Machine-learning estimates, not calculations

* R-3m Bi4Te3(10-14) on F-43m AlSb(111)A: ML-predicted r2SCAN+rVV10 work of separation per unit area 1.05 J/m^2
* ScS (100) [Fm-3m] deposited on CaS (100) [Fm-3m]: ML-predicted r2SCAN+rVV10 (remark: this method failed a lab check: work of separation) work of separation per unit area 0.26 J/m^2
* Dy (10-10) [P63/mmc] deposited on Nb2GaC (0001) [P63/mmc]: ML-predicted r2SCAN+rVV10 work of separation per unit area 3.16 J/m^2
* Ru (10-10) [P63/mmc] deposited on PdSi (011) [Pnma]: ML-predicted r2SCAN+rVV10 work of separation per unit area 3.87 J/m^2
* BaAg5 (10-10) [P6/mmm] deposited on Pd3S (111) [Cmcm]: ML-predicted r2SCAN+rVV10 work of separation per unit area 2.54 J/m^2
* Cr (110) on a Bi2O3 (−101) substrate: ML-predicted r2SCAN+rVV10 (remark: this method failed a lab check: a work of adhesion's change between two substrates) interface separation energy 2.09 J/m^2
* AgI (100) [F-43m] deposited on PbS (100) [Fm-3m]: ML-predicted r2SCAN+rVV10 work of separation per unit area 0.38 J/m^2
* F-43m BeS(110) on R3m GeTe(11-20): ML-predicted r2SCAN+rVV10 work of separation per unit area 0.3 J/m^2
* LaBi (100) [Fm-3m] deposited on LuRh2 (100) [Fd-3m]: ML-predicted r2SCAN+rVV10 work of separation per unit area 1.99 J/m^2
* Fm-3m HfC(100) on P6/mmm HfB2(10-11): ML-predicted r2SCAN+rVV10 work of separation per unit area 2.77 J/m^2
* Au (111) [Fm-3m] deposited on RbTmO2 (0001) [R-3m]: ML-predicted r2SCAN+rVV10 (remark: this method failed a lab check: work of separation) work of separation per unit area 0.53 J/m^2
* HfB2 (0001) [P6/mmm] deposited on InSe (0001) [R3m]: ML-predicted r2SCAN+rVV10 (remark: this method failed a lab check: work of separation) work of separation per unit area 2.22 J/m^2
* I41md NbP(103) on Fm-3m BaO(100): ML-predicted r2SCAN+rVV10 (remark: this method failed a lab check: work of separation) work of separation per unit area 0.88 J/m^2
* Mo2B (001) [I4/mcm] deposited on W (100) [Pm-3n]: ML-predicted r2SCAN+rVV10 work of separation per unit area 6.37 J/m^2
* Ru (0001) [P63/mmc] deposited on BaBr2 (100) [Pnma]: ML-predicted r2SCAN+rVV10 (remark: this method failed a lab check: work of separation) work of separation per unit area 0.85 J/m^2
* Tl (10-10) [P63/mmc] deposited on Ti2AlN (0001) [P63/mmc]: ML-predicted r2SCAN+rVV10 work of separation per unit area 2.39 J/m^2
* Au (100) [Fm-3m] deposited on NbAs (001) [I41md]: ML-predicted r2SCAN+rVV10 work of separation per unit area 3.58 J/m^2
* P63/mmc Ru(0001) on Fd-3m ZnGa2O4(111): ML-predicted r2SCAN+rVV10 (remark: this method failed a lab check: work of separation) work of separation per unit area 1.95 J/m^2
* ZrTe2 (0001) [P-3m1] deposited on CsGeI3 (11-20) [R3m]: ML-predicted r2SCAN+rVV10 (remark: this method failed a lab check: work of separation) work of separation per unit area 0.15 J/m^2
* NbN (10-10) [P-6m2] deposited on VH2 (110) [Fm-3m]: ML-predicted r2SCAN+rVV10 work of separation per unit area 3.49 J/m^2
* P-3m1 SiTe2(10-10) on Cmcm Nb2B3(010): ML-predicted r2SCAN+rVV10 work of separation per unit area 2.86 J/m^2
* SrCeN2 (10-14) [R-3m] deposited on SrCl2 (110) [Fm-3m]: ML-predicted r2SCAN+rVV10 work of separation per unit area 0.7 J/m^2
* YPt3 (100) [Pm-3m] deposited on SrN6 (011) [Fddd]: ML-predicted r2SCAN+rVV10 (remark: this method failed a lab check: work of separation) work of separation per unit area 0.74 J/m^2
* LuPd (110) [Pm-3m] deposited on YSi2 (10-10) [P6/mmm]: ML-predicted r2SCAN+rVV10 work of separation per unit area 2.28 J/m^2
* CuAu (001) [P4/mmm] deposited on ScSi (001) [Cmcm]: ML-predicted r2SCAN+rVV10 work of separation per unit area 3.06 J/m^2
* Nb (100) [Im-3m] deposited on Xe (100) [Fm-3m]: ML-predicted r2SCAN+rVV10 (remark: this method failed a lab check: work of separation) work of separation per unit area 0.22 J/m^2
* YZn (100) [Pm-3m] deposited on RbAlF4 (001) [P4/mbm]: ML-predicted r2SCAN+rVV10 (remark: this method failed a lab check: work of separation) work of separation per unit area 0.22 J/m^2
* Lu2Ti2O7 (110) [Fd-3m] deposited on BaGeF6 (01-12) [R-3m]: ML-predicted r2SCAN+rVV10 work of separation per unit area 0.76 J/m^2
* VH2 (111) [Fm-3m] deposited on C (0001) [P63/mmc]: ML-predicted r2SCAN+rVV10 work of separation per unit area 0.45 J/m^2
* Gd3BiO3 (20-1) [C2/m] deposited on AgBr (100) [Fm-3m]: ML-predicted r2SCAN+rVV10 work of separation per unit area 1.41 J/m^2
* Al (111) on an Y2SiO5 (001) substrate: ML-predicted r2SCAN+rVV10 (remark: this method failed a lab check: a work of adhesion's change between two substrates) interface separation energy 0.98 J/m^2
* I4/mmm Hf3Te2(001) on Pm-3n W(100): ML-predicted r2SCAN+rVV10 work of separation per unit area 1.8 J/m^2